Estimated by a model fitted to DFT

Sc3InN (110) grown on LaCrO3 (100) was studied in ML-predicted r2SCAN+rVV10 (remark: this method failed a lab check: work of separation), where its separation work equals 2.62 J/m^2.